Estimates, from a fitted model

# ML-estimated work function [eV]; ML-estimated volume modulus [GPa]
ErXe₂: 2.63 13.3
Ba₀.₉₆Sr₀.₀₄: 2.48 9.5
CsHg₅Br₁₁ (C2/m, No. 12): 5.14 14.0